compound; symmetry; method; interband ε2 (0.75 eV)
La3CS2; C2/c, monoclinic; ML-r²SCAN; 2.02
Ag2Pd intermetallic; P21/m, monoclinic; ML-r²SCAN; 22.1
calcium iridium phosphide (Ca3Ir2P3); Cmcm, orthorhombic; ML-r²SCAN; 24.5
ordered TiTe1.5S0.5; Cmmm, orthorhombic; ML-r2SCAN+rVV10; 18.2
Ra4PdPt4Cd; C2/m; ML-r²SCAN; 21.9
Ba2Au6GaIn intermetallic; C2/m, monoclinic; ML-r²SCAN; 49.3
CaTa2Rh3 intermetallic; P4/mmm, tetragonal; ML-r²SCAN; 46.0
titanium platinum antimonide (Ti5PtSb3); P63/mcm, hexagonal; ML-r²SCAN; 51
NbAuGa intermetallic; P63/mmc, hexagonal; ML-r²SCAN; 37.2
molybdenum platinum boride (Mo3PtB3); Cmcm, orthorhombic; ML-r²SCAN; 63
Sr3Y3Ni4; Amm2; ML-r²SCAN; 44.4
ScNbPd2 intermetallic; Fm-3m, cubic; ML-r²SCAN; 58
Ho3Ta3IrPd2; P-1; ML-r²SCAN; 48.6
Dy3VC2P2; P3m1, trigonal; ML-r²SCAN; 13.2
lanthanum copper silicide (La3Cu2Si4); C2/m, monoclinic; ML-r²SCAN; 24.2
Ba2Sc3Sn4 intermetallic; P21/c, monoclinic; ML-r²SCAN; 17.4